Ru2VP [Fm-3m] | ML-r²SCAN | plasma frequency ωp 2.40 eV
PtPd₄Fe₂ [Immm, No. 71] | ML-r²SCAN | plasma energy ħω_p (r2SCAN) 5.08 eV